Approximate values from a learned model for materials that may not exist (not first-principles results):

ML-r2SCAN+rVV10 predicts that a-Hf24As19Te54S3 (at.%) (remark: a learned potential made the glass) has a formation energy of -0.46 eV/atom.
ML-r2SCAN+rVV10 predicts that a-(Ta2O5)0.469(Y2O3)0.301(TiO2)0.23 (remark: a learned potential made the glass) has a formation energy of -3.37 eV/atom.
ML-r2SCAN+rVV10 predicts that a-(In2O3)0.596(Al2O3)0.298(TiO2)0.077(Ga2O3)0.029 (remark: a learned potential made the glass) has a formation energy of -2.29 eV/atom.
ML-r2SCAN+rVV10 predicts that a-Al0.43Y0.29Ti0.28O0.66N0.66 (remark: a learned potential made the glass) has a formation energy of -2.47 eV/atom.
ML-DFT (r2SCAN) predicts that amorphous Ni68B20C12 alloy (at.%) (remark: a learned potential made the glass) has a formation energy of 0.01 eV/atom.
ML-r2SCAN+rVV10 gives a-Ge6Sb67Se27 (at.%) (remark: a learned potential made the glass) a formation energy of 0.01 eV/atom.
ML-r2SCAN+rVV10 gives a-(SiO2)0.639(SrO)0.314(La2O3)0.047 (remark: a learned potential made the glass) a formation energy of -3.21 eV/atom.
ML-r2SCAN+rVV10 gives a-Al0.71B0.29O0.64N0.57 (remark: a learned potential made the glass) a formation energy of -2.12 eV/atom.
ML-r2SCAN+rVV10 gives amorphous Ga85Sc15 oxide (remark: a learned potential made the glass) a formation energy of -2.27 eV/atom.
ML-r2SCAN+rVV10 gives a-Nb2O5–HfO2 (62.6 mol% Nb2O5, 37.4 mol% HfO2) (remark: a learned potential made the glass) a formation energy of -3.03 eV/atom.
ML-r2SCAN+rVV10 gives amorphous La43Si32Al25 oxide (remark: a learned potential made the glass) a formation energy of -3.43 eV/atom.
ML-r2SCAN+rVV10 gives a-Mg0.37La0.25Y0.2Ga0.18O0.94N0.25 (remark: a learned potential made the glass) a formation energy of -2.69 eV/atom.